Output of a DFT surrogate for possibly hypothetical materials:

## orthorhombic O5TiY2 [Pnma]
ML-DFT-r2SCAN results
vibrational contribution to the free energy at 298 K: 42 meV per atom